A selenium monovacancy in SSe in P1 (growth conditions giving the lowest defect formation energy) was studied in ML-r²SCAN+rVV10 with HSE06 band edges (remark: further charges may be stable), where its formation energy with the Fermi level at midgap equals 0.8 eV.